Properties predicted by machine learning for possibly hypothetical materials (not simulated directly).

ML-r2SCAN with HSE06 band edges gives a Sn_In center in InAgSiS₄ [I4̄] (remark: further charges may be stable) a transition level below conduction band (+1/0) of 1.07 eV. ML-DFT (r2SCAN) predicts that AlGa₂Ru₃ [P4/mmm] has a longitudinal sound speed of 6.16 km/s. ML-DFT (r2SCAN) predicts that V₄Na₃AuO₁₂ [Im3̄] has a magnon bandwidth of 86 meV. ML-DFT (r2SCAN) predicts that W₂CdSrO₈ [P1̄] has an elastic constant (C66) of 35.3 GPa.